## tetragonal PdTiO4 (110) (I4mm)
ML-r2SCAN+U results
ionization potential: 7.42 eV

## trigonal Si4B12O13 (01-12) (P-3m1), from the bulk band edges
ML-HSE06 results
ionization potential: 6.07 eV

## trigonal NbVSnC (0001) (P-3m1)
ML-r²SCAN results
work function: 4.99 eV

## tetragonal Ti3Rh2Zn (P4/mmm)
ML-r²SCAN results
plasma frequency: 3.81 eV

## NiSi3 on an amorphous HfO2 substrate
ML-r²SCAN results
remark: a learned potential made the glass; this method failed a lab check
effective work function: 3.78 eV

## monoclinic ZnFePoO6 (C2)
ML-r2SCAN+U results
mean electron effective mass: 0.84 electron masses

## BaGdON (Pbcm)
ML-r²SCAN results
mean electron effective mass: 0.51 electron masses

## tetragonal RaZnAm2S5 (111) (I4/mcm)
ML-RPBE results
adsorption energy of N by RPBE: 1.57 eV